These calculated values have been blurred a little, so none is exact

Within approximate r²SCAN, interstitial W (W_i) diffusion in zinc-blende BAs (q=0) (remark: In r2SCAN the search met a form with two or more host atoms on other elements' sites, 2.8 eV under the path's top) is found to have an E_mig for 3D diffusion of 3.48 eV. Interstitial Ge (Ge_i) diffusion in bulk 2H-WSe2 (q=0, unpaired electrons: 2) was studied in approximate r²SCAN (remark: r2SCAN's barrier changed by -0.14 eV from the smaller supercell to the larger, so it may not be converged in the cell's size; If the spin changes on the way, to 0 unpaired electrons, the barrier in r2SCAN could be as low as 0.63 eV; If the spin changes on the way, to 0 unpaired electrons, the barrier in HSE06 could be as low as 0.56 eV), where its migration barrier in the (0 0 1) plane equals 0.9 eV. Within approximate r²SCAN, interstitial In (In_i) diffusion in wurtzite BeO (q=+1) is found to have an E_mig for 3D diffusion of 2.49 eV. Within approximate HSE06, interstitial Ni (Ni_i) diffusion in bixbyite Sc2O3 (q=+2, unpaired electrons: 2) is found to have an E_mig for 3D diffusion of 1.86 eV. Interstitial As (As_i) diffusion in monoclinic HfO2 (q=+3) was studied in approximate HSE06, where its [1 0 1] migration barrier equals 3.38 eV. Within approximate r²SCAN, interstitial Au (Au_i) diffusion in 4H-SiC (q=-1) is found to have a migration barrier in the (0 0 1) plane of 1.87 eV. Within approximate HSE06, interstitial Ga (Ga_i) diffusion in zircon-type ZrSiO4 (q=+3) is found to have a [0 0 1] migration barrier of 0.42 eV. Within approximate HSE06, interstitial Co (Co_i) diffusion in zinc-blende BN (q=0, unpaired electrons: 1) is found to have an E_mig for 3D diffusion of 0.86 eV. Diffusion of W-site Si via W vacancies in W was studied in approximate r²SCAN, where its E_mig for 3D diffusion equals 2.48 eV. Be migration by the interstitial mechanism in Ga2O3 [C2/m] (β-phase, charge +2) was studied in approximate HSE06, where its [0 1 0] migration barrier equals 0.78 eV. Interstitial Cl (Cl_i) diffusion in cuprite Cu2O (q=-1) was studied in approximate r²SCAN (remark: The lowest form's or the saddle's largest moves, in the smaller cell and then in HSE06, add up to over 0.8 Å, so HSE06's value is less sure), where its E_mig for 3D diffusion equals 0.03 eV. Within approximate r²SCAN, diffusion of Ge-site Se via Ge vacancies in Ge (q=-2) is found to have an E_mig for 3D diffusion of 1.07 eV.